Properties predicted by machine learning for materials that may not exist (not calculations):

Compound & Space group & System & Method & Remark & Acceptor ionization energy (0/1-) [eV] \\
\hline
Y2ScCr7In8Ga14S48 & P4/nmm & N on S's site & ML-DD-RSH-CAM & further charges may be stable & 1.0 \\
P2Te2O9 & Cc & N on O's site & ML-HSE06 hybrid DFT & further charges may be stable & 1.7 \\